Approximate values from a learned model for real and hypothetical materials (not simulated directly)

[ML-r2SCAN+rVV10] amorphous ZrHfYOxNy (Zr:Hf:Y = 55:30:15, O:N = 76:24) (remark: a learned potential made the glass): density = 6.76 g/cm³
[ML-r2SCAN+rVV10] amorphous Hf0.39Si0.32Y0.2Zr0.09O1.9 (remark: a learned potential made the glass): density = 6.00 g/cm³
[ML-r2SCAN+rVV10] amorphous B29Ca41Sb30 (remark: a learned potential made the glass): density = 3.58 g/cm³
[ML-DFT-r2SCAN] amorphous Co54As25Ta21 (remark: a learned potential made the glass): density = 10.86 g/cm³